Surrogate-model predictions

Formula & Functional & Remark & Result \\
\hline
cubic AuZn(110) on top of hexagonal Ti(0001) & surrogate r²SCAN+rVV10 & - & separation work 3.86 J m-2 \\
cubic AlSb(110) on top of hexagonal NaO(10-10) & surrogate r²SCAN+rVV10 & - & separation work 1.62 J m-2 \\
hexagonal YSi2(11-20) on top of rhombohedral Bi2Se3(0001) & surrogate r²SCAN+rVV10 & this method failed a lab check: work of separation & separation work 0.6 J m-2 \\
tetragonal Hf3Ge2(110) on top of TiSi2(010) (Cmcm) & surrogate r²SCAN+rVV10 & - & separation work 3.62 J m-2 \\
I4/mcm CuAl2(110) on Fm-3m Cs2PtCl6(111) & surrogate r²SCAN+rVV10 & this method failed a lab check: work of separation & separation work 0.65 J m-2 \\
cubic ZrW2(100) on top of orthorhombic Pd3Te2(010) & surrogate r²SCAN+rVV10 & - & separation work 3.93 J m-2 \\
cubic Ag(110) on top of cubic AlSb(110) & surrogate r²SCAN+rVV10 & this method failed a lab check: work of separation & separation work 1.13 J m-2 \\
P-4m2 AlGaAs2(100) [zincblende (110)] on Pnnm FeSe2(101) & surrogate r²SCAN+rVV10 & - & separation work 0.91 J m-2 \\
P4/mmm TiAl(001) on I4/mcm Ba3SiO5(001) & surrogate r²SCAN+rVV10 & this method failed a lab check: work of separation & separation work 1.46 J m-2 \\
PdSi(011) with a RuAl(110) overlayer & surrogate r²SCAN+rVV10 & this method has passed no lab check, and failed one on pairs that react & ideal work of separation (W_sep) 3.12 J m-2 \\
MoSi2(101) with an Ag(001) overlayer & surrogate r²SCAN+rVV10 & this method has passed no lab check, and failed one on pairs that react & ideal work of separation (W_sep) 2.37 J m-2 \\
orthorhombic Mo2C(010) on top of tetragonal MnIr(112) & surrogate r²SCAN+rVV10 & - & separation work 4.26 J m-2 \\
cubic NiAl(110) on top of cubic Ba3SnO(110) & surrogate r²SCAN+rVV10 & - & separation work 1.04 J m-2 \\
cubic Fe3Si(100) on top of orthorhombic CoGe2(111) & surrogate r²SCAN+rVV10 & - & separation work 3.89 J m-2 \\
hexagonal Dy(0001) on top of cubic Al(111) & surrogate r²SCAN+rVV10 & - & separation work 2.48 J m-2 \\
I4/mmm SrGa4(112) on Im-3m Mo(110) & surrogate r²SCAN+rVV10 & - & separation work 3.03 J m-2 \\
YOF(0001) with a Zr(0001) overlayer & surrogate r²SCAN+rVV10 & this method failed a lab check: a work of adhesion's change between two substrates & ideal work of separation (W_sep) 0.84 J m-2 \\
MgSiN2(100) with a Sr(111) overlayer & surrogate r²SCAN+rVV10 & this method failed its lab check & ideal work of separation (W_sep) 1.64 J m-2 \\
cubic Ag(110) on top of hexagonal MgB2(10-11) & surrogate r²SCAN+rVV10 & - & separation work 1.85 J m-2 \\
Fm-3m Rb2Se(111) on Cmcm Ca3VN3(010) & surrogate r²SCAN+rVV10 & - & separation work 0.43 J m-2 \\
cubic CdO(100) on top of cubic RuSi(100) & surrogate r²SCAN+rVV10 & - & separation work 2.16 J m-2 \\
Pnma SrZnO2(001) on F-43m GaN(111)A & surrogate r²SCAN+rVV10 & - & separation work 2.71 J m-2 \\
Fm-3m Pb(111) on Pn-3m Cu2O(111) & surrogate r²SCAN+rVV10 & this method failed a lab check: work of separation & separation work 1.21 J m-2 \\
hexagonal Cd(0001) on top of hexagonal WC(10-11) & surrogate r²SCAN+rVV10 & - & separation work 2.15 J m-2 \\
orthorhombic Sc2S3(001) on top of orthorhombic TlF(100) & surrogate r²SCAN+rVV10 & - & separation work 0.34 J m-2 \\
orthorhombic Ag2BaSnS4(010) on top of cubic HgF2(111) & surrogate r²SCAN+rVV10 & - & separation work 1.1 J m-2 \\
B-terminated ScB2(0001) with a Ba(110) overlayer & surrogate r²SCAN+rVV10 & this method has passed no lab check, and failed one on pairs that react & ideal work of separation (W_sep) 3.11 J m-2 \\
orthorhombic BaAg2(112) on top of monoclinic CuAl(11-2) & surrogate r²SCAN+rVV10 & - & separation work 1.89 J m-2 \\
tetragonal TiAl(110) on top of cubic Ti3AlC(100) & surrogate r²SCAN+rVV10 & - & separation work 4.6 J m-2 \\
cubic Cu(111) on top of cubic InSb(100) & surrogate r²SCAN+rVV10 & this method failed a lab check: work of separation & separation work 1.57 J m-2 \\
tetragonal TiAl3(101) on top of tetragonal MoSi2(101) & surrogate r²SCAN+rVV10 & - & separation work 3.28 J m-2 \\
NbC(001) with a Tl(0001) overlayer & surrogate r²SCAN+rVV10 & this method has passed no lab check, and failed one on pairs that react & ideal work of separation (W_sep) 0.96 J m-2 \\